1. cubic GaAl3 (Pm-3m), neutral V_Ga, Ga-rich conditions: ML-r2SCAN E_f 0.2 eV